Formula	Symmetry	Method	Result
Sr2LaLuSi2Pd4	P4/nmm	ML-DFT (r2SCAN)	plasma energy ħω_p 2.99 eV
Al-Sn compound Al₇Sn₆	R3̄m, No. 166	ML-DFT (r2SCAN)	plasma energy ħω_p 7.77 eV
CuAgBPt	P63/mmc	ML-DFT (r2SCAN)	plasma energy ħω_p 5.88 eV
Y2RhNi3In2	P3m1	ML-DFT (r2SCAN)	plasma energy ħω_p 4.06 eV
CaMgGe2RuW	P4/mmm	ML-DFT (r2SCAN)	plasma energy ħω_p 3.40 eV
Ca-Rh-Pd-Al compound CaRhPdAl₅	Imm2, No. 44	ML-r2SCAN, from the Fermi surface	average Drude plasma frequency 5.09 eV
V2MoPt8	C2/m	ML-DFT (r2SCAN)	plasma energy ħω_p 2.65 eV
La-Au-In compound LaAuIn₃	I4mm, No. 107	ML-DFT (r2SCAN)	plasma energy ħω_p 3.78 eV
MgScGa2Sn2Ir4	P4/mmm	ML-DFT (r2SCAN)	plasma energy ħω_p 4.31 eV
Ti-Mo-Pd compound TiMoPd₆	Pmm2, No. 25	ML-DFT (r2SCAN)	plasma energy ħω_p 3.39 eV
DyMg3In3Pd3	C2/m	ML-DFT (r2SCAN)	plasma energy ħω_p 4.63 eV
Ba-Ag-Zn compound Ba₃Ag₈Zn₃	C2/m, No. 12	ML-r2SCAN, from the Fermi surface	average Drude plasma frequency 3.54 eV
Sr-Y-Pt compound SrY₂Pt₂	P4/mbm, No. 127	ML-DFT (r2SCAN)	plasma energy ħω_p 3.06 eV
Y-Li-Mg compound Y₄LiMg₃	Pm, No. 6	ML-DFT (r2SCAN)	plasma energy ħω_p 2.29 eV
Fe-Co-Pd compound Fe₂CoPd₉	P4/mmm, No. 123	ML-DFT (r2SCAN)	plasma energy ħω_p 5.32 eV
KFe2Al3Te2	P2/c	ML-DFT (r2SCAN)	plasma energy ħω_p 1.44 eV